Learned estimates of DFT results for materials that may not exist.

Task: estimate the ML-DFT-r2SCAN result for Sc₄Pd₃Al [P4/mmm, tetragonal].
Answer: negative ratio of transverse to axial strain 0.333

Q: What does ML-r2SCAN+rVV10 give for TaWS₄ [Pm, monoclinic]?
A: The negative ratio of transverse to axial strain is 0.233.

Q: What does ML-r2SCAN+U give for Na₂Li₃As₃P₂O₁₅ [P1, triclinic]?
A: The negative ratio of transverse to axial strain is 0.252.

Task: estimate the ML-DFT-r2SCAN result for MgZn₂S₃ [P3̄m1, trigonal].
Answer: negative ratio of transverse to axial strain 0.275

Q: What does ML-r2SCAN+U give for Ba₄ScV₃O₁₂ [P2₁, monoclinic]?
A: The negative ratio of transverse to axial strain is 0.280.

Task: estimate the ML-DFT-r2SCAN result for Ba₄Cu₂Te₃S₃ [I4/mcm, tetragonal].
Answer: negative ratio of transverse to axial strain 0.276

Q: What does ML-DFT-r2SCAN give for Nb₂VSn [P4₂/mmc, tetragonal]?
A: The negative ratio of transverse to axial strain is 0.330.

Task: estimate the ML-DFT-r2SCAN result for Sr₇LaSi₉B₂Pd₃Pt₈ [R3̄m, rhombohedral].
Answer: negative ratio of transverse to axial strain 0.311

Task: estimate the ML-DFT-r2SCAN result for TaIn₂SbO₈ [C222, orthorhombic].
Answer: negative ratio of transverse to axial strain 0.322

Q: What does ML-DFT-r2SCAN give for HfNi₅ [C2/m, monoclinic]?
A: The negative ratio of transverse to axial strain is 0.306.

Task: estimate the ML-DFT-r2SCAN result for Ni₅AlSr [P4/mmm, tetragonal].
Answer: negative ratio of transverse to axial strain 0.309

Task: estimate the ML-DFT-r2SCAN result for Sc5Al3N4 [P4/mbm].
Answer: negative ratio of transverse to axial strain 0.200

Task: estimate the ML-r2SCAN+U result for La4Zn3O10 [I4/mmm].
Answer: negative ratio of transverse to axial strain 0.302

Task: estimate the ML-DFT-r2SCAN result for Sr₃Gd₄O₉ [R3, rhombohedral].
Answer: negative ratio of transverse to axial strain 0.319

Task: estimate the ML-r2SCAN+rVV10 result for Ca₈GaN₂ [Immm, orthorhombic].
Answer: negative ratio of transverse to axial strain 0.239

Q: What does ML-r2SCAN+U give for TiAsO4 [Cm]?
A: The negative ratio of transverse to axial strain is 0.253.

Q: What does ML-DFT-r2SCAN give for AgZn2F6 [P21/c]?
A: The negative ratio of transverse to axial strain is 0.347.

Q: What does ML-r2SCAN+rVV10 give for LaCdIn2O4 [P2/m]?
A: The negative ratio of transverse to axial strain is 0.342.

Q: What does ML-DFT-r2SCAN give for SrAsP [Cc, monoclinic]?
A: The negative ratio of transverse to axial strain is 0.235.

Task: estimate the ML-DFT-r2SCAN result for Y₂Pd₄AlGe₃ [P4̄m2, tetragonal].
Answer: negative ratio of transverse to axial strain 0.364

Task: estimate the ML-r2SCAN+rVV10 result for MnO₂C₂ [R3̄m, rhombohedral].
Answer: negative ratio of transverse to axial strain 0.364

Task: estimate the ML-DFT-r2SCAN result for Y₂Ir₃AuGa₄ [P4̄m2, tetragonal].
Answer: negative ratio of transverse to axial strain 0.418

Q: What does ML-DFT-r2SCAN give for Ti₂FeRhSb [P4/mmm, tetragonal]?
A: The negative ratio of transverse to axial strain is 0.311.

Q: What does ML-DFT-r2SCAN give for La2AuAl2 [Immm]?
A: The negative ratio of transverse to axial strain is 0.329.